Estimates from a network trained on simulations for known or invented materials.

- amorphous Si56La39Co5 oxide: ML-r²SCAN (remark: a learned potential made the glass) static relative permittivity εr 12.0
- amorphous Mo69Ta31 oxide: ML-r²SCAN (remark: a learned potential made the glass) static relative permittivity εr 15.6
- amorphous aluminum tantalum oxynitride (Ta/(Al+Ta) = 0.31, N/(N+O) = 0.5): ML-r²SCAN (remark: a learned potential made the glass) static relative permittivity εr 14.1
- amorphous Mg73La23Ti4 oxide: ML-r²SCAN (remark: a learned potential made the glass) static relative permittivity εr 15.4
- a-Ti₀.₇₈H₀.₂₂ (mass density 2.319 g cm⁻³): ML-r²SCAN (remark: a learned potential made the glass) static relative permittivity εr 15.9
- amorphous Zr41Zn36Fe13Hf10 oxide: ML-r²SCAN (remark: a learned potential made the glass) static relative permittivity εr 19.7
- amorphous Mo70Zr25Si5 oxynitride with 50% N: ML-r²SCAN (remark: a learned potential made the glass) static relative permittivity εr 23.7
- a-Al₀.₇₂N₀.₁₄Ta₀.₁₄ (mass density 2.433 g cm⁻³): ML-r²SCAN (remark: a learned potential made the glass) static relative permittivity εr 16.4
- amorphous W6Si87S7: ML-r²SCAN (remark: a learned potential made the glass) static relative permittivity εr 14.9
- a-Si₀.₅₂Zr₀.₂In₀.₁₆Zn₀.₁₂O₁.₈: ML-r²SCAN (remark: a learned potential made the glass) static relative permittivity εr 9.1
- amorphous aluminum hafnium oxynitride (Hf/(Al+Hf) = 0.45, N/(N+O) = 0.26): ML-r²SCAN (remark: a learned potential made the glass) static relative permittivity εr 14.9
- amorphous Sb27Ge11Se54S8: ML-r²SCAN (remark: a learned potential made the glass) static relative permittivity εr 17.2
- amorphous aluminum lanthanum oxynitride (La/(Al+La) = 0.42, N/(N+O) = 0.25): ML-r²SCAN (remark: a learned potential made the glass) static relative permittivity εr 17.2
- a-Si₀.₄Mo₀.₃₇H₀.₂₃ (mass density 2.136 g cm⁻³): ML-r²SCAN (remark: a learned potential made the glass) static relative permittivity εr 15.8
- a-Zr₀.₇₁Pb₀.₂₉O₁.₇₁: ML-r²SCAN (remark: a learned potential made the glass) static relative permittivity εr 23.7
- a-In₀.₄₉Ga₀.₂₉Hf₀.₂₂O₁.₆₁: ML-r²SCAN (remark: a learned potential made the glass) static relative permittivity εr 15.7
- a-B₀.₇₃C₀.₂₇ (mass density 1.971 g cm⁻³): ML-r²SCAN (remark: a learned potential made the glass) static relative permittivity εr 13.5
- a-Sb₀.₄Ge₀.₂₆Se₀.₂₅Te₀.₀₉: ML-r²SCAN (remark: a learned potential made the glass) static relative permittivity εr 32.0
- a-Ge₀.₆₃Ti₀.₃₇O₂: ML-r²SCAN (remark: a learned potential made the glass) static relative permittivity εr 9.7
- amorphous In77Zn15Fe8 oxide: ML-r²SCAN (remark: a learned potential made the glass) static relative permittivity εr 15.8
- a-C₀.₄₄Ta₀.₂₈H₀.₂₈ (mass density 2.512 g cm⁻³): ML-r²SCAN (remark: a learned potential made the glass) static relative permittivity εr 14.8
- amorphous Zn84Hf11Zr5 oxide: ML-r²SCAN (remark: a learned potential made the glass) static relative permittivity εr 14.5
- a-Zr₀.₅₄Si₀.₄₆O₂: ML-r²SCAN (remark: a learned potential made the glass) static relative permittivity εr 11.7
- a-B₀.₅₆Ti₀.₃₇Zr₀.₀₇O₁.₇₂: ML-r²SCAN (remark: a learned potential made the glass) static relative permittivity εr 11.1
- a-Hf₀.₆Zr₀.₁₉Ge₀.₁₂Si₀.₀₉O₂: ML-r²SCAN (remark: a learned potential made the glass) static relative permittivity εr 16.6
- a-Zr₀.₆₂Ta₀.₂₇Hf₀.₁₁O₂.₁₄: ML-r²SCAN (remark: a learned potential made the glass) static relative permittivity εr 22.2
- amorphous Ge89Te11 oxide: ML-r²SCAN (remark: a learned potential made the glass) static relative permittivity εr 6.53
- amorphous Zn42Al30Sn18Ga10 oxide: ML-r²SCAN (remark: a learned potential made the glass) static relative permittivity εr 11.8
- a-La₀.₇Si₀.₃O₁.₆₅: ML-r²SCAN (remark: a learned potential made the glass) static relative permittivity εr 19.1
- amorphous As40Se15Te19S26: ML-r²SCAN (remark: a learned potential made the glass) static relative permittivity εr 13.7
- amorphous Si93Zn7 oxide: ML-r²SCAN (remark: a learned potential made the glass) static relative permittivity εr 4.11
- amorphous Hf63Sb19Al18 oxide: ML-r²SCAN (remark: a learned potential made the glass) static relative permittivity εr 16.1